Task: estimate the ML-r2SCAN+rVV10 result for Ni(001) on Ti-ended TiB2(0001) (aluminium diboride structure) (remark: this method failed a lab check).
Answer: interfacial cleavage energy 5.7 J m⁻²